These calculated values have been blurred a little, so none is exact.

For Mo on W's site next to a vacancy of Se in 2H-WSe2 (P63/mmc), the lowest energy found relative to the nearest-neighbour configuration for defects 5.28 Å apart in charge state 0 at the approximate r²SCAN level of theory is 0.07 eV.
The predicted lowest energy found relative to the nearest-neighbour configuration for defects 3.43 Å apart in charge state 0 for Si<sub>Al</sub>-N<sub>O</sub> in α-Al<sub>2</sub>O<sub>3</sub>, using approximate r²SCAN, is about 0.65 eV.
In the approximate r²SCAN description of Ti<sub>Al</sub>-Si<sub>Al</sub> in alpha-Al<sub>2</sub>O<sub>3</sub> (R-3c, no. 167), the lowest energy found relative to the nearest-neighbour configuration for defects 3.85 Å apart in charge state +2 is about -0.13 eV.
Density functional theory with approximate r²SCAN puts the lowest energy found relative to the nearest-neighbour configuration for defects 4.52 Å apart in charge state -2 for V<sub>Ga</sub>-Te<sub>P</sub> in GaP at 1.09 eV.
Note on V<sub>S</sub>-P<sub>S</sub> in 2H-MoS<sub>2</sub> (P6<sub>3</sub>/mmc, no. 194): lowest energy found relative to the nearest-neighbour configuration for defects 4.44 Å apart in charge state -1 with approximate r²SCAN is about -0.1 eV.
The short answer is that the approximate r²SCAN lowest energy found relative to the nearest-neighbour configuration for defects 3.61 Å apart in charge state 0 for F<sub>O</sub>-Al<sub>Zr</sub> in monoclinic ZrO<sub>2</sub> (P2<sub>1</sub>/c, no. 14) is 0.56 eV.
Approximate r²SCAN puts the lowest energy found relative to the nearest-neighbour configuration for defects 4.54 Å apart in charge state -3 for Al on Hf's site next to Sr on Hf's site in monoclinic HfO2 (P21/c) at 0.59 eV.
For the lowest energy found relative to the nearest-neighbour configuration for defects 3.61 Å apart in charge state +3 of P<sub>Si</sub>-O<sub>C</sub> in 3C-SiC (F-43m, no. 216), approximate r²SCAN yields -0.7 eV.
Q: What is the approximate r²SCAN lowest energy found relative to the nearest-neighbour configuration for defects 4.71 Å apart in charge state -2 for V<sub>Al</sub>-O<sub>As</sub> in AlAs? A: about 1.53 eV.
If you need the lowest energy found relative to the nearest-neighbour configuration for defects 4.01 Å apart in charge state 0 for P<sub>Ge</sub>-Ga<sub>Ge</sub> in Ge, approximate r²SCAN gives 0.23 eV.
The approximate r²SCAN number for the lowest energy found relative to the nearest-neighbour configuration for defects 3.92 Å apart in charge state +2 of Ti on Hf's site next to a vacancy of O in monoclinic HfO2 (P21/c) is 0.5 eV.
If approximate r²SCAN is used for V<sub>Sc</sub>-V<sub>O</sub> in bixbyite Sc<sub>2</sub>O<sub>3</sub>, the resulting lowest energy found relative to the nearest-neighbour configuration for defects 4.17 Å apart in charge state -1 is about 1.5 eV.
This section concerns V<sub>O</sub>-Hf<sub>In</sub> in bixbyite In<sub>2</sub>O<sub>3</sub> (Ia-3, no. 206), whose lowest energy found relative to the nearest-neighbour configuration for defects 4.03 Å apart in charge state +3 in approximate r²SCAN is -0.31 eV.
The approximate r²SCAN functional places the lowest energy found relative to the nearest-neighbour configuration for defects 3.98 Å apart in charge state 0 for Cl on S's site next to Nb on Mo's site in 2H-MoS2 (P63/mmc) at about 0.2 eV.
For a system consisting of F on O's site next to Mg on Sc's site in cubic Sc2O3 (Ia-3), the approximate r²SCAN lowest energy found relative to the nearest-neighbour configuration for defects 4.0 Å apart in charge state 0 is about 0.05 eV.
For reference, the approximate r²SCAN lowest energy found relative to the nearest-neighbour configuration for defects 3.73 Å apart in charge state -1 for Al on Ga's site next to C on N's site in wurtzite GaN (P63mc) is -0.35 eV.
The lowest energy found relative to the nearest-neighbour configuration for defects 4.4 Å apart in charge state -3 that approximate r²SCAN assigns to C on O's site next to Sc on Zr's site in monoclinic ZrO2 (P21/c) is -0.44 eV.
Within approximate r²SCAN, the lowest energy found relative to the nearest-neighbour configuration for defects 3.61 Å apart in charge state -1 for F on O's site next to Zn on Sn's site in rutile SnO2 (P42/mnm) comes to about 1.01 eV.
